At the ML-r2SCAN+rVV10 level, glassy Hf-Si-O-N (cation ratio Hf:Si = 80:20, N/(N+O) = 0.15) (remark: a learned potential made the glass) shows an energy of formation ΔE_f of -3.25 eV atom⁻¹. According to ML-r2SCAN+rVV10, a face-centered cubic magnesium metal(331) slab has a surface formation energy of 0.85 J/m^2. According to ML-r2SCAN meta-GGA, an amorphous SiO2/HfO2 stack with an oxide layer whose cations are 75% promethium and 25% lead (remark: a learned potential made the glass; this method failed a lab check; the HfO2 is largely crystalline) has a ΔV_th of -0.669 V. According to ML-r2SCAN with HSE06 band edges, the P_N defect in SrGe6N8 (Imm2) (remark: further charges may be stable) has a (0/+1) charge transition level above the VBM of 0.98 eV. According to ML-B3LYP, ScAu2LuS4 (Pmc21) (remark: without LO-TO splitting) has a maximum zone-center phonon frequency (no LO-TO splitting) of 393 1/cm. According to ML-r2SCAN+rVV10, glassy B:H (49 at.% H, 2.115 g/cm3) (remark: a learned potential made the glass) has an E of 247 GPa. According to ML-r2SCAN and r2SCAN+rVV10, MoGa2Al2Se7S2 (Cm) has an ε_inf of 7.33. According to ML-r2SCAN+rVV10 with HSE06 band edges, the O_Te defect in ordered CuIn0.5Ga0.5TeSe (C2) (growth conditions most conducive to defect formation) (remark: further charges may be stable) has a formation energy for E_F in the middle of the band gap of 1.57 eV.